monoclinic TlAsO2F2 (space group Pc) was studied in ML-r2SCAN+rVV10, where its static dielectric constant equals 12.2.
Within ML-r2SCAN with HSE06 band edges, Ti3Cu4 on GaN(0001) (remark: this method failed a lab check) is found to have an electron barrier of 0.66 eV.
Within ML-DFT (r2SCAN), glassy iron-tungsten-boron (41 at.% Fe, 7 at.% W and 52 at.% B) (remark: a learned potential made the glass) is found to have a formation energy of 0.01 eV/atom.
β-Al0.25In0.5Ga1.25O3/β-Al0.5In0.5GaO3 (substrate: β-Al0.75Ga1.25O3(001)) was studied in an ML model of a dielectric-dependent hybrid with spin–orbit coupling (remark: this method failed a lab check), where its hole barrier from the first layer into the second equals -0.04 eV.
Pnma PtSi(100) on Fm-3m PbS(100) was studied in ML-r2SCAN+rVV10 with HSE06 band edges (remark: this method failed a lab check), where its electron barrier equals -0.04 eV.
The neutral cobalt vacancy (V_Co) in tetragonal Cr-Co-Ru compound CrCoRu6 (space group P4/mmm) (Co-rich) was studied in ML-DFT (r2SCAN), where its formation energy equals 1.98 eV.
Within ML-r2SCAN+rVV10, Sr4Tb2NbRuO12 (space group Pnma) is found to have a static dielectric constant of 29.2.
the thortveitite-type Y2Si2O7(111)/Cd(0001) interface was studied in ML-r2SCAN+rVV10 with HSE06 band edges, where its electron barrier equals 2.40 eV.
Within ML-r2SCAN+rVV10 with HSE06 band edges, the Ru(0001)–1L-MoS2 interface (remark: this method failed a lab check) is found to have an electron barrier of 0.74 eV.
Within ML-r2SCAN+rVV10 with HSE06 band edges, R-3m Bi2Te2S(0001) on P21/c NbON(100) is found to have a valence offset (film less substrate) of 1.96 eV.
the Y(0001)–1L-ZrS3 interface was studied in ML-r2SCAN+rVV10 with HSE06 band edges (remark: this method failed a lab check), where its electron barrier equals -0.05 eV.
a film of Mo(110) on LiF(100) was studied in ML-r2SCAN+rVV10 (remark: this method failed a lab check), where its work of separation equals 0.43 J/m².
Within ML-r2SCAN+rVV10, TaRhTe4 in bilayer form (remark: this method failed a lab check) is found to have a work of separation of 0.356 J/m².
amorphous Si77Ta20La3 oxide was studied in ML-DFT (r2SCAN) (remark: a learned potential made the glass), where its estimated gap with tail states equals 4.20 eV.
Within ML-r2SCAN+rVV10, bilayer Ga2Te5 (remark: this method failed a lab check) is found to have a work of separation of 0.280 J/m².
Within ML-hybrid DFT (HSE06), monoclinic Ba2Zn(BO3)2 (space group C2/m) is found to have an electronic permittivity of 3.24.
the orthorhombic cobalt germanide Co7Ge2(130) surface (space group Cmcm) was studied in ML-RPBE, where its adsorption energy of H by RPBE equals -0.53 eV.
Within ML-r2SCAN+rVV10, triclinic Sr2Ca2Cu2SiTe7 (space group P-1) is found to have a formation energy of -1.13 eV/atom.
triclinic C12H14N2O7S (space group P-1) was studied in ML-HSE06+D3, where its estimated band gap equals 3.58 eV.
Within ML-DFT (r2SCAN), Cd2GaCuS7 (space group I-4) (at 300 K) is found to have an isotopically pure lattice thermal conductivity of 2.14 W/(m K).
Within ML-r2SCAN with HSE06 band edges, Nb on H-terminated diamond(100) (remark: this method failed a lab check) is found to have an electron barrier of 4.52 eV.
glassy Ti24B8.7La6.7O40N20.6 was studied in ML-r2SCAN+rVV10 (remark: a learned potential made the glass), where its formation energy equals -2.63 eV/atom.
Within ML-r2SCAN with HSE06's shift, amorphous Ta67Ti18Si15 oxide (remark: a learned potential made the glass; this method failed a lab check) is found to have an estimated Tauc gap of 4.50 eV.
Within ML-r2SCAN+rVV10, glassy La24.7Sr9.6Al7.5O58.1 (remark: a learned potential made the glass) is found to have a density of 5.41 g/cm³.
glassy Al25.5Ta6.6Si4.4O63.5 was studied in ML-DFT (r2SCAN) (remark: a learned potential made the glass), where its formation energy equals -3.06 eV/atom.
Within ML-DFT (r2SCAN), the rhombohedral SbScS2(01-12) surface (space group R-3m) is found to have a surface energy of 0.35 J/m2.
the triclinic C16H20N2O6(001) surface (space group P-1) was studied in ML-r2SCAN+rVV10, where its ionization potential equals 5.48 eV.
Within ML-DFT (r2SCAN), rhombohedral potassium thallium aluminum fluoride KTl2AlF6 (space group R-3m) is found to have an electron effective mass of 0.64 m_e.
Within ML-HSE06 with spin–orbit coupling, InGaAs (50% In)/In0.1875Al0.5625Ga0.25As0.4375Sb0.5625 (substrate: InAs(001)) (remark: this method failed a lab check) is found to have an electron barrier from the first layer into the second of 0.93 eV.
Within ML-r2SCAN+rVV10 with HSE06 band edges, orthorhombic SrZrO3(010) on a BaO2(001) substrate is found to have a valence offset (film less substrate) of -0.56 eV.
hexagonal C2H4LiN5O6 (space group P6_3mc) was studied in ML-r2SCAN+rVV10, where its bulk modulus equals 25.2 GPa.
Within ML-hybrid DFT (HSE06), the orthorhombic GaPPbWO8(110) surface (space group Cmc2_1) (from the bulk band edges) is found to have an ionization potential of 7.85 eV.